Estimates, from a fitted model

For each compound: ML-estimated band gap [eV]; ML-estimated formation enthalpy [eV atom⁻¹]; ML-estimated thermal conductivity [W/mK]; ML-estimated static dielectric constant; ML-estimated highest zone-centre phonon frequency [meV]
CsSnI2.6Br0.4: 1.3 -1.1 0.347 26.9 12
K2 Ni3 Se4: 0.8 -0.71 1.89 11.7 35
Ag6 S3 Se2 Zr1: 1.1 -0.50 0.261 16.3 39
O24 Sb4 Si1 Sr2 V4: 2.4 -2.3 2.38 11.6 130
Br1 C10 N4 O1 (No. 14): 2.0 0.29 4.66 3.97 310
Ni1 O3 Zr1: 3.6 -2.7 6.0 16.2 85
Be1 P2: 1.7 -0.44 37.9 9.2 82
Cd3 O10 Te2 W1: 3.8 -1.5 0.97 17.2 110